# Values estimated by a neural network (not calculations)

orthorhombic NbPO4 (space group Pnma) | ML-r2SCAN+U | estimated least direct gap slope with log volume -0.61 eV
pyrochlore cadmium pyroantimonate | ML-DFT-r2SCAN | estimated least direct gap slope with log volume -8.30 eV
orthorhombic Al2Ge5O13 (space group Pmn21) | ML-DFT-r2SCAN | estimated least direct gap slope with log volume -10.72 eV
orthorhombic CdGe3O6 (space group Cmmm) | ML-DFT-r2SCAN | estimated least direct gap slope with log volume -4.22 eV
orthorhombic W3Ba5O12 (space group Pnma) | ML-DFT-r2SCAN | estimated least direct gap slope with log volume 1.21 eV
triclinic Rh2OF8 (space group P1) | ML-r2SCAN+U+rVV10 | estimated least direct gap slope with log volume 0.03 eV
TbNiSb (space group F-43m) | ML-r2SCAN+rVV10 (remark: 4f levels left out) | estimated least direct gap slope with log volume -1.93 eV
orthorhombic Nb3Na2CsSeO10 (space group Pnma) | ML-DFT-r2SCAN | estimated least direct gap slope with log volume -0.47 eV
tetragonal GaInNi2Se4 (space group I-4) | ML-DFT-r2SCAN | estimated least direct gap slope with log volume 0.16 eV
monoclinic Zn2Ca2AsP2 (space group C2/m) | ML-DFT-r2SCAN | estimated least direct gap slope with log volume -0.18 eV
LiBe2Cd6WI16 (space group C2/m) | ML-r2SCAN+rVV10 | estimated least direct gap slope with log volume 0.12 eV
AlOF (space group P21/c) | ML-DFT-r2SCAN | estimated least direct gap slope with log volume -6.18 eV
monoclinic CoCuBaF7 (space group C2) | ML-r2SCAN+U | estimated least direct gap slope with log volume 1.21 eV
cubic TaBiSr2O6 (space group Fm-3m) | ML-DFT-r2SCAN | estimated least direct gap slope with log volume 3.55 eV
rhombohedral MoNi3Nb3Li3O15 (space group R-3) | ML-r2SCAN+U | estimated least direct gap slope with log volume 2.08 eV
monoclinic MgK2O2 (space group P21/c) | ML-DFT-r2SCAN | estimated least direct gap slope with log volume -5.50 eV
orthorhombic Re2Y2Li2S3O17 (space group Cmm2) | ML-DFT-r2SCAN | estimated least direct gap slope with log volume -0.18 eV
triclinic RuCoLaO5 (space group P-1) | ML-r2SCAN+U | estimated least direct gap slope with log volume 0.59 eV
monoclinic ZrSbO4F (space group C2/m) | ML-DFT-r2SCAN | estimated least direct gap slope with log volume -7.07 eV
monoclinic Fe3Nb2SeO9 (space group P21) | ML-r2SCAN+U | estimated least direct gap slope with log volume 1.61 eV
monoclinic NH5CoTeO2Cl2 (space group C2/c) | ML-r2SCAN+U+rVV10 | estimated least direct gap slope with log volume 1.00 eV
monoclinic GaCdF5 (space group C2/c) | ML-DFT-r2SCAN | estimated least direct gap slope with log volume -4.37 eV
In2CrHf2S6 (space group C2/m) | ML-DFT-r2SCAN | estimated least direct gap slope with log volume 2.57 eV
trigonal MnCrSrO6 (space group P312) | ML-r2SCAN+U | estimated least direct gap slope with log volume -0.78 eV